| crystal | symmetry | case | theory | ionization potential [eV] |
|---|---|---|---|---|
| CaMgSnO4 (110) | Imma, no. 74 | from the bulk band edges | ML-HSE06 | 6.38 |
| AgLaO2 | R-3m | (01-15) surface, from the bulk band edges | ML-HSE06 | 5.35 |
| BaCa2Ge3O9 | P-1 | (01-1) surface, from the bulk band edges | ML-HSE06 | 7.63 |
| InBS3 (100) | I-4m2, no. 119 | from the bulk band edges | ML-HSE06 | 6.63 |
| RbCoO2 (10-10) | P63/mmc, no. 194 | from the bulk band edges | ML-HSE06 | 3.93 |
| Mg6Ta4V6W2O37 (111) | Aea2, no. 41 | from the bulk band edges | ML-r2SCAN | 8.03 |
| Cs3NaW2O8 | P-3m1 | (02-21) surface, from the bulk band edges | ML-HSE06 | 6.54 |
| Zn3BeS4 (110) | C2/c, no. 15 | from the bulk band edges | ML-HSE06 | 6.79 |
| FeSn2F11 (010) | Ibam, no. 72 | from the bulk band edges | ML-HSE06 | 11.90 |
| K2PtSiTe4 (10-1) | C2, no. 5 | from the bulk band edges | ML-HSE06 | 4.79 |
| ScZnB5O10 (10-2) | P21/c, no. 14 | from the bulk band edges | ML-r2SCAN | 7.71 |
| Te14H10La2O6 | P21/c | (010) surface, from the bulk band edges | ML-HSE06 | 5.00 |